{"formula": "Hf₂ON₂", "sg": "No. 139", "case": "S_N", "xc": "ML-HSE06 hybrid DFT", "remark": "further charges may be stable", "transition level above valence band (+1/0) [eV]": 2.7}
{"formula": "Na2Mo2O7", "sg": "P-1", "case": "Ir on Mo's site", "xc": "ML-DD-RSH-CAM", "remark": "further charges may be stable", "transition level above valence band (+1/0) [eV]": 2.4}
{"formula": "MgSe₂", "sg": "No. 205", "case": "Br_Se", "xc": "ML-HSE06 hybrid DFT", "remark": "further charges may be stable", "transition level above valence band (+1/0) [eV]": 0.6}
{"formula": "La₁₀S₁₉", "sg": "No. 86", "case": "F_S", "xc": "ML-HSE06 hybrid DFT", "remark": "further charges may be stable", "transition level above valence band (+1/0) [eV]": 1.3}